Estimated by a model fitted to DFT

Task: estimate the ML-predicted r²SCAN+rVV10 result for Cmcm YGe3(010) on P41212 MgAs4(100) (remark: this method failed a lab check: work of separation).
Answer: W<sub>sep</sub> 1.73 J m⁻²

Task: estimate the ML-predicted r²SCAN+rVV10 result for orthorhombic V<sub>3</sub>B<sub>4</sub>(110) grown on cubic ScAl<sub>3</sub>(100).
Answer: W<sub>sep</sub> 3.25 J m⁻²

Task: estimate the ML-predicted r²SCAN+rVV10 result for the Re(0001)–HfO<sub>2</sub>(100) (polar orthorhombic hafnia structure) interface (remark: this method failed a lab check: a work of adhesion's change between two substrates).
Answer: W<sub>sep</sub> 1.67 J m⁻²

Q: What does ML-predicted r²SCAN+rVV10 give for tetragonal Gd<sub>2</sub>BiO<sub>2</sub>(001) grown on cubic MgAu(111)?
A: The W<sub>sep</sub> is 2.04 J m⁻².

Q: What does ML-predicted r²SCAN+rVV10 give for orthorhombic MoP<sub>2</sub>(010) grown on cubic LaMg<sub>2</sub>(100)?
A: The W<sub>sep</sub> is 2.59 J m⁻².

Task: estimate the ML-predicted r²SCAN+rVV10 result for tetragonal NbIr(101) grown on hexagonal SrAg<sub>5</sub>(0001).
Answer: W<sub>sep</sub> 2.79 J m⁻²

Task: estimate the ML-predicted r²SCAN+rVV10 result for hexagonal Ti(0001) grown on cubic MgCu<sub>2</sub>(100).
Answer: W<sub>sep</sub> 3.41 J m⁻²

Task: estimate the ML-predicted r²SCAN+rVV10 result for rhombohedral KNO<sub>3</sub>(11-20) grown on tetragonal ZnCN<sub>2</sub>(110).
Answer: W<sub>sep</sub> 0.38 J m⁻²

Task: estimate the ML-predicted r²SCAN+rVV10 result for Fm-3m KF(100) on C2221 Y3TaO7(010).
Answer: W<sub>sep</sub> 0.61 J m⁻²

Q: What does ML-predicted r²SCAN+rVV10 give for cubic ZrB<sub>12</sub>(111) grown on cubic TiIr<sub>3</sub>(111)?
A: The W<sub>sep</sub> is 5.88 J m⁻².

Task: estimate the ML-predicted r²SCAN+rVV10 result for R-3m KPrTe2(10-14) on Pn-3m SiC2N4(100).
Answer: W<sub>sep</sub> 0.67 J m⁻²

Task: estimate the ML-predicted r²SCAN+rVV10 result for tetragonal MnF<sub>2</sub>(110) grown on SiC(110) (F-43m).
Answer: W<sub>sep</sub> 1.97 J m⁻²

Task: estimate the ML-predicted r²SCAN+rVV10 result for tetragonal NbPd<sub>3</sub>(112) grown on tetragonal MnAl(201).
Answer: W<sub>sep</sub> 3.57 J m⁻²

Q: What does ML-predicted r²SCAN+rVV10 give for the Ti(0001)–MgSiN<sub>2</sub>(100) (β-NaFeO2 type) interface (remark: this method failed its lab check)?
A: The W<sub>sep</sub> is 3.04 J m⁻².

Task: estimate the ML-predicted r²SCAN+rVV10 result for hexagonal ZrB<sub>2</sub>(11-20) grown on rhombohedral Y<sub>2</sub>C(10-14).
Answer: W<sub>sep</sub> 2.87 J m⁻²

Task: estimate the ML-predicted r²SCAN+rVV10 result for P21/c Ca3WO6(001) on Pbcm TlF(001).
Answer: W<sub>sep</sub> 1.21 J m⁻²

Q: What does ML-predicted r²SCAN+rVV10 give for hexagonal Ti(0001) grown on orthorhombic Ba<sub>2</sub>PdF<sub>6</sub>(111) (remark: this method failed a lab check: work of separation)?
A: The W<sub>sep</sub> is 0.99 J m⁻².

Q: What does ML-predicted r²SCAN+rVV10 give for rhombohedral AlF<sub>3</sub>(01-12) grown on monoclinic MgWO<sub>4</sub>(010)?
A: The W<sub>sep</sub> is 0.79 J m⁻².

Q: What does ML-predicted r²SCAN+rVV10 give for hexagonal CuScO<sub>2</sub>(10-10) grown on hexagonal MoS<sub>2</sub>(0001)?
A: The W<sub>sep</sub> is 0.37 J m⁻².

Task: estimate the ML-predicted r²SCAN+rVV10 result for P-3m1 CaZn2P2(10-11) on Pmn21 Cu2MgSiS4(010).
Answer: W<sub>sep</sub> 0.46 J m⁻²

Q: What does ML-predicted r²SCAN+rVV10 give for orthorhombic MgSiN<sub>2</sub>(010) grown on cubic Rb<sub>2</sub>SnCl<sub>6</sub>(100)?
A: The W<sub>sep</sub> is 0.37 J m⁻².

Task: estimate the ML-predicted r²SCAN+rVV10 result for cubic YMg(111) grown on cubic Rb<sub>2</sub>O(111) (remark: this method failed a lab check: work of separation).
Answer: W<sub>sep</sub> 1.65 J m⁻²

Q: What does ML-predicted r²SCAN+rVV10 give for P63/mmc Ru(10-11) on P42/n Nb3Si(100)?
A: The W<sub>sep</sub> is 5.13 J m⁻².

Q: What does ML-predicted r²SCAN+rVV10 give for tetragonal Nb<sub>21</sub>S<sub>8</sub>(100) grown on cubic Mo<sub>3</sub>Ge(100)?
A: The W<sub>sep</sub> is 3.88 J m⁻².

Task: estimate the ML-predicted r²SCAN+rVV10 result for I4/mcm CsN3(112) on P-3m1 MgCl2(0001).
Answer: W<sub>sep</sub> 0.19 J m⁻²

Q: What does ML-predicted r²SCAN+rVV10 give for cubic BP(110) grown on rhombohedral Fe<sub>2</sub>O<sub>3</sub>(01-12)?
A: The W<sub>sep</sub> is 1.59 J m⁻².

Q: What does ML-predicted r²SCAN+rVV10 give for orthorhombic ZrSi<sub>2</sub>(010) grown on hexagonal Ta<sub>3</sub>AlC<sub>2</sub>(0001)?
A: The W<sub>sep</sub> is 5.26 J m⁻².

Task: estimate the ML-predicted r²SCAN+rVV10 result for tetragonal IrO<sub>2</sub>(100) grown on orthorhombic Cu<sub>3</sub>Al(100).
Answer: W<sub>sep</sub> 3.26 J m⁻²

Q: What does ML-predicted r²SCAN+rVV10 give for orthorhombic CaAg(010) grown on hexagonal Tm(0001)?
A: The W<sub>sep</sub> is 1.54 J m⁻².

Task: estimate the ML-predicted r²SCAN+rVV10 result for hexagonal CdSe(11-20) grown on cubic Sc<sub>4</sub>C<sub>3</sub>(100).
Answer: W<sub>sep</sub> 1.56 J m⁻²

Task: estimate the ML-predicted r²SCAN+rVV10 result for tetragonal CuInSe<sub>2</sub>(101) grown on tetragonal ZrSiO<sub>4</sub>(100).
Answer: W<sub>sep</sub> 0.39 J m⁻²

Q: What does ML-predicted r²SCAN+rVV10 give for the Zn(0001)–Ti-terminated Ti<sub>2</sub>SC(0001) (211 MAX type) interface (remark: this method has passed no lab check, and failed one on pairs that react)?
A: The W<sub>sep</sub> is 3.33 J m⁻².